(110) triclinic Ga$_{2}$SiAg$_{2}$Se$_{4}$S$_{2}$ surface [P-1, triclinic], from the bulk band edges; ML-r²SCAN; ionization energy 5.93 eV
(001) monoclinic La$_{5}$Sc$_{3}$AlN$_{9}$ surface [Pm, monoclinic], from the bulk band edges; ML-r²SCAN; ionization energy 2.99 eV